Estimated by a model fitted to DFT

{"formula": "film of FeB-type ZrGe(110) on hexagonal Hf(0001)", "xc": "ML-estimated r²SCAN+rVV10", "ideal work of separation [J m⁻²]": 3.27}
{"formula": "C2/m TiO(20-1) on P4/nmm PbClF(001)", "xc": "ML-estimated r²SCAN+rVV10", "remark": "this method failed a lab check: work of separation", "ideal work of separation [J m⁻²]": 0.74}
{"formula": "film of trigonal CaMg₂Sb₂(0001) on trigonal SrZn₂P₂(0001)", "xc": "ML-estimated r²SCAN+rVV10", "ideal work of separation [J m⁻²]": 0.91}
{"formula": "film of cubic DyH₂(111) on trigonal ZrTe₂(0001)", "xc": "ML-estimated r²SCAN+rVV10", "ideal work of separation [J m⁻²]": 0.89}
{"formula": "film of α-Pt₂Si(112) on fcc Au(110)", "xc": "ML-estimated r²SCAN+rVV10", "ideal work of separation [J m⁻²]": 2.87}
{"formula": "film of rhombohedral Ti₂O₃(0001) on fcc Cu(100)", "xc": "ML-estimated r²SCAN+rVV10", "ideal work of separation [J m⁻²]": 2.01}
{"formula": "Zn(0001) on RuO2(110) (rutile structure)", "xc": "ML-estimated r²SCAN+rVV10", "remark": "this method has passed no lab check, and failed one on pairs that react", "ideal work of separation [J m⁻²]": 1.6}
{"formula": "film of bcc W(100) on rhombohedral Ti₈C₅(011̄2)", "xc": "ML-estimated r²SCAN+rVV10", "ideal work of separation [J m⁻²]": 6.25}
{"formula": "film of hexagonal PtSn(101̄0) on tetragonal AgLaOS(001)", "xc": "ML-estimated r²SCAN+rVV10", "remark": "this method failed a lab check: work of separation", "ideal work of separation [J m⁻²]": 1.42}
{"formula": "film of fcc Ag(111) on cubic TiCoSb(100)", "xc": "ML-estimated r²SCAN+rVV10", "remark": "this method failed a lab check: work of separation", "ideal work of separation [J m⁻²]": 1.84}
{"formula": "film of CrB-type TaB(111) on hexagonal ZrNi₃(101̄0)", "xc": "ML-estimated r²SCAN+rVV10", "ideal work of separation [J m⁻²]": 4.67}
{"formula": "film of fcc Cu(110) on orthorhombic Pb₂OClF(001)", "xc": "ML-estimated r²SCAN+rVV10", "remark": "this method failed a lab check: work of separation", "ideal work of separation [J m⁻²]": 0.78}